Estimates, from a fitted model

Table. ML-estimated volume per atom [Å^3].
CuNi$_2$B$_2$O$_6$ 9.36
NaMn$_2$Si$_4$Ru$_2$Cl$_2$O$_{24}$ 15.05
K$_2$Ga$_3$AuSe$_6$ 27.3
H3C6Se4N3O 14.77
NdLaCl$_4$ 28.0
La$_4$InGe$_5$Pd$_5$ 21.2
YRh$_4$Si$_4$ 15.00
GaBi$_{0.01}$P$_{0.99}$ (F-43m, #216) 20.4
Mo$_2$SrTa 21.5
Tl$_{17}$H$_{12}$CrF$_5$Cl$_2$ 19.69
Tb2Li3RbTe5 (Cmcm) 30.4
GaS0.1Se0.9 24.0
TmAlB$_{14}$ 8.27
Cs$_6$HgS$_4$ 38.2
Ce$_2$HfS$_6$O$_{19}$ 14.82
Co$_3$Ho$_7$FO$_{13}$ 12.82
H5PbC2IN6O 13.07
CaCe2MnS5 22.3
LiMg1.98Cd0.02Tl 20.3
NdFeSi (P4/nmm) 19.14
PrSi$_2$Ni 17.30
N$_9$H$_3$F$_5$ 11.73
HfZrSr$_2$N$_4$ 14.40
CsW$_2$P$_3$O$_{12}$ 14.32